Machine-learning estimates, not calculations

* PrMg(100) on top of YP(100): ML-r²SCAN+rVV10 work of separation 1.66 J/m²
* F-43m BeS(110) on Pnnm FeSe2(010): ML-r²SCAN+rVV10 work of separation 1.59 J/m²